Calculated results with some random noise added

[approximate HSE06] corundum (Al2O3), C_O-Zn_Al complex: E_C − ε(+2/+1) = 5.08 eV
[approximate HSE06] m-HfO2, titanium atom occupying a hafnium site: transition level below conduction band (-1/-2) = -0.03 eV